At the ML-G0W0 with spin-orbit coupling level, RbTl2As2 (R-3m) shows an estimated band gap of 0.20 eV.
At the ML-HSE06 level, Mg3FeCl8 (C2/m) shows an estimated band gap of 3.96 eV.
According to ML-HSE06, Al8Nb7O25(BO3) (P1) has an estimated band gap of 1.63 eV.
At the ML-HSE06 level, K2YBiTe4 (P4bm) shows an estimated band gap of 1.68 eV.